Properties predicted by machine learning for known or invented materials

According to ML-r2SCAN meta-GGA, Ca9Ga2SbIr6 [R-3] has a ρλ product along the least favorable axis of 51 ×10⁻¹⁶ Ω m². According to ML-r2SCAN meta-GGA, orthorhombic NbPdAgRh [Pmmm] has a ρλ product along the least favorable axis of 16 ×10⁻¹⁶ Ω m². At the ML-r2SCAN+rVV10 level, Y6MnGa3S2 [C2/m] shows a ρλ product along the least favorable axis of 57 ×10⁻¹⁶ Ω m². According to ML-r2SCAN meta-GGA, monoclinic Cr3O2S2 [C2/m] has a ρλ product along the least favorable axis of 143 ×10⁻¹⁶ Ω m². According to ML-r2SCAN meta-GGA, tetragonal Ce7Nb21Au2S10 [P-4m2] has a ρλ product along the least favorable axis of 53 ×10⁻¹⁶ Ω m². According to ML-r2SCAN meta-GGA, orthorhombic Ta7Si [Pmmm] has a ρλ product along the least favorable axis of 18 ×10⁻¹⁶ Ω m². According to ML-r2SCAN meta-GGA, monoclinic Ca4RhIr [C2/c] has a ρλ product along the least favorable axis of 48 ×10⁻¹⁶ Ω m². At the ML-r2SCAN meta-GGA level, orthorhombic MgRu4Al3 [Amm2] shows a ρλ product along the least favorable axis of 11 ×10⁻¹⁶ Ω m².